Machine-learning estimates (not first-principles results):

ML-r2SCAN meta-GGA predicts that La2Pt3Zn5 in P-31m has a hyperbolic bandwidth of 0.000 eV.